Machine-learning estimates, not calculations

NiSb(10-10) with an Ag(111) overlayer by estimated r²SCAN+rVV10 → work of separation 1.42 J/m²
Mg(0001) with a NiSi2(110) overlayer by estimated r²SCAN+rVV10 → work of separation 1.67 J/m²
La4Ti3O12(10-14) with a CaS(100) overlayer by estimated r²SCAN+rVV10 → work of separation 0.73 J/m²
Pm-3n Nb3Pt(100) on P21/c La2SiO5(100) by estimated r²SCAN+rVV10 (remark: this method failed a lab check: work of separation) → work of separation 2.02 J/m²
PtCoO2(11-20) with an α-W(100) overlayer by estimated r²SCAN+rVV10 → work of separation 4.29 J/m²
Mn2Au(110) with a ScRh3(111) overlayer by estimated r²SCAN+rVV10 → work of separation 3.65 J/m²
P42/mnm IrO2(110) on Pa-3 PdSb2(110) by estimated r²SCAN+rVV10 → work of separation 2.14 J/m²
W(110) on B-ended VB2(0001) (aluminium diboride structure) by estimated r²SCAN+rVV10 (remark: this method has passed no lab check, and failed one on pairs that react) → work of separation 5.56 J/m²
P6222 NbGe2(0001) on F-43m InAs(110) by estimated r²SCAN+rVV10 (remark: this method failed a lab check: work of separation) → work of separation 1.32 J/m²
LiF(100) with a Gd3BiO3(100) overlayer by estimated r²SCAN+rVV10 → work of separation 0.49 J/m²
Ca3Ti2O7(110) with a Ru(10-11) overlayer by estimated r²SCAN+rVV10 (remark: this method failed a lab check: work of separation) → work of separation 1.39 J/m²
Li(111) with an Y5Ge3(0001) overlayer by estimated r²SCAN+rVV10 → work of separation 1.51 J/m²
BaO-terminated BaSnO3(001) (cubic perovskite structure)–Re(0001) interface by estimated r²SCAN+rVV10 (remark: this method failed a lab check: a work of adhesion's change between two substrates) → work of separation 0.93 J/m²
Sr2SnS4(100) with a BaZrO3(110) overlayer by estimated r²SCAN+rVV10 → work of separation 0.95 J/m²
P4/nmm HfSiS(001) on Pm-3m TlCl(100) by estimated r²SCAN+rVV10 (remark: this method failed a lab check: work of separation) → work of separation 0.23 J/m²
Na3As(0001) with a CoGa3(001) overlayer by estimated r²SCAN+rVV10 (remark: this method failed a lab check: work of separation) → work of separation 1.16 J/m²